monoclinic PdP2 in No. 14, Se incorporated on the P sublattice (Se_{P}), at the defect's most favorable μ limit by ML-r2SCAN with HSE06 band edges (remark: further charges may be stable) => midgap formation energy 0.55 eV
monoclinic BiGaSc2S6 in No. 11, Pb incorporated on the Bi sublattice (Pb_{Bi}), at the defect's most favorable μ limit by ML-r2SCAN with HSE06 band edges (remark: further charges may be stable) => midgap formation energy 0.05 eV
monoclinic RbKZrTe3 in No. 12, H interstitial defect (H_{i}) by an ML model of the study of a defect (r2SCAN, against HSE06's band edges, with one trapped carrier's self-interaction removed) (remark: further charges may be stable) => E_f(defect) at EF = (EV + EC)/2 for the most favorable chemical potentials 1.47 eV
monoclinic Hg2SiSe4 in No. 7, Se self-interstitial (Se_{i}), at the defect's most favorable μ limit by ML-r2SCAN+rVV10 with HSE06 band edges (remark: further charges may be stable) => midgap formation energy 1.28 eV
Ca2BeSb2 in I-42d, interstitial Ca, in the growth that favours it most by ML-r2SCAN with HSE06 band edges (remark: further charges may be stable) => midgap formation energy 3.18 eV
α-BiNbO4, Bi-site vacancy (V_{Bi}), at the defect's most favorable μ limit by ML-r2SCAN with HSE06 band edges (remark: further charges may be stable) => midgap formation energy 2.13 eV
triclinic SrP8 in No. 2, C incorporated on the P sublattice (C_{P}), at the defect's most favorable μ limit by ML-r2SCAN with HSE06 band edges (remark: further charges may be stable) => midgap formation energy 1.65 eV
Au2GeMoO6 in P21/m, Al on Mo's site by an ML model of the study of a defect (r2SCAN, against HSE06's band edges, with one trapped carrier's self-interaction removed) (remark: further charges may be stable) => E_f(defect) at EF = (EV + EC)/2 for the most favorable chemical potentials 1.91 eV
tetragonal YSF in No. 129, Co interstitial defect (Co_{i}), at the defect's most favorable μ limit by ML-r2SCAN with HSE06 band edges (remark: further charges may be stable) => midgap formation energy 2.03 eV
rhombohedral ZnMg3(CO3)4 in No. 155, Li incorporated on the Zn sublattice (Li_{Zn}), at the defect's most favorable μ limit by ML-r2SCAN with HSE06 band edges (remark: further charges may be stable) => midgap formation energy -0.70 eV
BAl3P4 in Imm2, B on Al's site, in the growth that favours it most by ML-r2SCAN with HSE06 band edges (remark: further charges may be stable) => midgap formation energy 0.93 eV
orthorhombic RbTlSe3 in No. 36, Se-site vacancy (V_{Se}), at the defect's most favorable μ limit by ML-r2SCAN+rVV10 with HSE06 band edges (remark: further charges may be stable) => midgap formation energy 0.46 eV
alpha-CoSO4, O self-interstitial (O_{i}), at the defect's most favorable μ limit by ML-r2SCAN with HSE06 band edges (remark: further charges may be stable) => midgap formation energy 3.25 eV
orthorhombic CdAl2S4 in No. 62, S-site vacancy (V_{S}), at the defect's most favorable μ limit by ML-r2SCAN with HSE06 band edges (remark: further charges may be stable) => midgap formation energy 1.26 eV
Ba3Al12S20 in Pm, S on Ba's site, in the growth that favours it most by ML-r2SCAN+rVV10 with HSE06 band edges (remark: further charges may be stable) => midgap formation energy 1.22 eV
tetragonal Sr4P2O in No. 139, Pr incorporated on the Sr sublattice (Pr_{Sr}), at the defect's most favorable μ limit by ML-r2SCAN+rVV10 with HSE06 band edges (remark: further charges may be stable) => midgap formation energy -0.35 eV
rhombohedral BiAl3(LaO3)4 in No. 155, Al-site vacancy (V_{Al}), at the defect's most favorable μ limit by ML-r2SCAN with HSE06 band edges (remark: further charges may be stable) => midgap formation energy -0.08 eV
monoclinic HgH17C12S2N3 in No. 15, N-site vacancy (V_{N}), at the defect's most favorable μ limit by ML-r2SCAN with HSE06 band edges (remark: further charges may be stable) => midgap formation energy 1.97 eV
cubic Zn4Se3S in No. 215, N incorporated on the Se sublattice (N_{Se}) by an ML model of the study of a defect (r2SCAN, against HSE06's band edges, with one trapped carrier's self-interaction removed) (remark: further charges may be stable) => E_f(defect) at EF = (EV + EC)/2 for the most favorable chemical potentials 1.60 eV
InF3 in R-3c, interstitial F, in the growth that favours it most by ML-r2SCAN with HSE06 band edges (remark: further charges may be stable) => midgap formation energy 1.44 eV
tetragonal Cu2AlBS4 in No. 82, Ni incorporated on the Cu sublattice (Ni_{Cu}), at the defect's most favorable μ limit by ML-r2SCAN with HSE06 band edges (remark: further charges may be stable) => midgap formation energy 0.50 eV
monoclinic BiS2 in No. 12, N incorporated on the S sublattice (N_{S}), at the defect's most favorable μ limit by ML-r2SCAN+rVV10 with HSE06 band edges (remark: further charges may be stable) => midgap formation energy 3.35 eV
tetragonal Ba4Hf3O10 in No. 139, Sm incorporated on the Hf sublattice (Sm_{Hf}), at the defect's most favorable μ limit by ML-r2SCAN with HSE06 band edges (remark: further charges may be stable) => midgap formation energy 0.19 eV
ZnGeP2 in I-42d, Tl on Zn's site by an ML model of the study of a defect (r2SCAN, against HSE06's band edges) (remark: further charges may be stable) => E_f(defect) at EF = (EV + EC)/2 for the most favorable chemical potentials 0.96 eV
AcAl7N8 in Cm, interstitial Al, in the growth that favours it most by ML-r2SCAN with HSE06 band edges (remark: further charges may be stable) => midgap formation energy 3.50 eV
monoclinic CdSiNP in No. 9, In incorporated on the Cd sublattice (In_{Cd}), at the defect's most favorable μ limit by ML-r2SCAN with HSE06 band edges (remark: further charges may be stable) => midgap formation energy 0.26 eV
BaRaPt2S4 in Cmcm, interstitial Ba, in the growth that favours it most by ML-r2SCAN+rVV10 with HSE06 band edges (remark: further charges may be stable) => midgap formation energy 3.70 eV
monoclinic Y5ScN6 in No. 12, Ti incorporated on the Y sublattice (Ti_{Y}), at the defect's most favorable μ limit by ML-r2SCAN with HSE06 band edges (remark: further charges may be stable) => midgap formation energy -0.09 eV
monoclinic Mg5CdO6 in No. 12, vanadium incorporated on the Mg sublattice, at the defect's most favorable μ limit by ML-r2SCAN with HSE06 band edges (remark: further charges may be stable) => midgap formation energy 0.52 eV
monoclinic K2Y2ZrSe6 in No. 12, K-site vacancy (V_{K}), at the defect's most favorable μ limit by ML-r2SCAN with HSE06 band edges (remark: further charges may be stable) => midgap formation energy 0.19 eV
rhombohedral K2Pb(SO4)2 in No. 166, Bi incorporated on the Pb sublattice (Bi_{Pb}), at the defect's most favorable μ limit by ML-r2SCAN with HSE06 band edges (remark: further charges may be stable) => midgap formation energy 0.34 eV
NaBC6H3F5 in P21, C vacancy, in the growth that favours it most by ML-r2SCAN with HSE06 band edges (remark: further charges may be stable) => midgap formation energy 1.51 eV